lithium silver telluride (Li₂Ag₄Te₃) [#14] was studied in ML-DFT (r2SCAN) (remark: without LO-TO splitting), where its highest Γ-point phonon frequency equals 272 cm⁻¹.
manganese zinc germanide (Mn₂ZnGe) [#107] was studied in ML-DFT (r2SCAN) (remark: without LO-TO splitting), where its highest Γ-point phonon frequency equals 249 cm⁻¹.
Within ML-DFT (r2SCAN), Sr3SmAlO6 [R-3c] (remark: without LO-TO splitting) is found to have a highest Γ-point phonon frequency of 635 cm⁻¹.
barium indium selenide (BaIn₂Se₄) [#182] was studied in ML-r²SCAN+rVV10 (remark: without LO-TO splitting), where its highest Γ-point phonon frequency equals 243 cm⁻¹.
C₁₃H₉N₃O [#19] was studied in ML-DFT (r2SCAN) (remark: without LO-TO splitting), where its highest Γ-point phonon frequency equals 3277 cm⁻¹.
Mg4MnS5 [I-4] was studied in ML-r²SCAN+rVV10 (remark: without LO-TO splitting), where its highest Γ-point phonon frequency equals 348 cm⁻¹.
Within ML-r²SCAN+U, RbFeSiO4 [Cmc21] (remark: without LO-TO splitting) is found to have a highest Γ-point phonon frequency of 1057 cm⁻¹.
Within ML-DFT (r2SCAN), Ca₂MgGe₃O₉ [#111] (remark: without LO-TO splitting) is found to have a highest Γ-point phonon frequency of 866 cm⁻¹.